Predictions of a model fitted to DFT for known or invented materials:

Task: estimate the ML-r²SCAN result for tetragonal CaIr2Al7 (I4/mmm).
Answer: bulk modulus 108 GPa

Q: What does ML-r²SCAN give for tetragonal Y2RhMgSn4 (P4mm)?
A: The bulk modulus is 70 GPa.

Task: estimate the ML-r2SCAN+rVV10 result for triclinic CaBeTe2 (P1).
Answer: bulk modulus 37 GPa

Task: estimate the ML-r²SCAN result for tetragonal Pd12Pt3Au (P4/mmm).
Answer: bulk modulus 195 GPa

Task: estimate the ML-r²SCAN result for monoclinic MgW6O12 (C2).
Answer: bulk modulus 143 GPa

Task: estimate the ML-r²SCAN result for triclinic Na2Fe3Mn2Ge2O10 (P-1).
Answer: bulk modulus 104 GPa

Q: What does ML-r2SCAN+rVV10 give for C15H17FN2O5 (P21)?
A: The bulk modulus is 14 GPa.

Q: What does ML-r²SCAN give for triclinic SrLi9ZrFe3O12 (P-1)?
A: The bulk modulus is 100 GPa.

Task: estimate the ML-PBEsol result for Ti2S (Pnnm).
Answer: bulk modulus 164 GPa

Q: What does ML-r²SCAN give for monoclinic Sr4Er5Zn3Pt5 (C2/m)?
A: The bulk modulus is 53 GPa.

Q: What does ML-r²SCAN give for tetragonal HfVAl (I4/mmm)?
A: The bulk modulus is 116 GPa.

Q: What does ML-r²SCAN give for Ir2GeSi (P21)?
A: The bulk modulus is 201 GPa.

Task: estimate the ML-r²SCAN result for hexagonal LaPdFe (P-6m2).
Answer: bulk modulus 83 GPa

Task: estimate the ML-r²SCAN result for monoclinic TiV2WO10 (P21).
Answer: bulk modulus 44 GPa

Task: estimate the ML-r2SCAN+rVV10 result for monoclinic Y4InGa3 (Cm).
Answer: bulk modulus 70 GPa

Task: estimate the ML-r²SCAN result for monoclinic PtTe5 (C2/m).
Answer: bulk modulus 32 GPa

Task: estimate the ML-LDA result for monoclinic Ni8Ir2Ge (C2/m).
Answer: bulk modulus 269 GPa

Task: estimate the ML-r²SCAN result for orthorhombic Ca20Ga5Ag2Au3 (Cmmm).
Answer: bulk modulus 31 GPa

Q: What does ML-r²SCAN give for cubic Pt2Ga (Fm-3m)?
A: The bulk modulus is 206 GPa.

Task: estimate the ML-r²SCAN result for tetragonal HfZr12Ni3 (P4/mmm).
Answer: bulk modulus 103 GPa

Task: estimate the ML-r2SCAN+rVV10 result for monoclinic Sr3La2O6 (C2).
Answer: bulk modulus 95 GPa

Task: estimate the ML-r²SCAN result for monoclinic Sr6Mg2Al18Zn9Ni2 (P21/m).
Answer: bulk modulus 65 GPa

Task: estimate the ML-r2SCAN+rVV10 result for monoclinic HfGeF6 (C2/m).
Answer: bulk modulus 33 GPa

Task: estimate the ML-r²SCAN result for La3SbN (P63/mmc).
Answer: bulk modulus 61 GPa

Q: What does ML-r²SCAN give for tetragonal La5O4 (I4/m)?
A: The bulk modulus is 87 GPa.

Q: What does ML-r²SCAN give for monoclinic PbMgSiO5 (C2/c)?
A: The bulk modulus is 123 GPa.

Task: estimate the ML-r²SCAN result for CdLa2Zr2N3 (P63/mmc).
Answer: bulk modulus 120 GPa

Task: estimate the ML-r²SCAN result for monoclinic Ir3Te4Se2 (C2/m).
Answer: bulk modulus 103 GPa

Task: estimate the ML-r²SCAN result for tetragonal Fe5Al2S (I4/mcm).
Answer: bulk modulus 121 GPa

Task: estimate the ML-r²SCAN result for tetragonal AlFeGe (I4/mmm).
Answer: bulk modulus 109 GPa

Task: estimate the ML-r2SCAN+rVV10 result for tetragonal LaCu2P2 (P4/nmm).
Answer: bulk modulus 115 GPa

Task: estimate the ML-r²SCAN result for monoclinic Ca9Ta5Ru3C15 (P2/c).
Answer: bulk modulus 119 GPa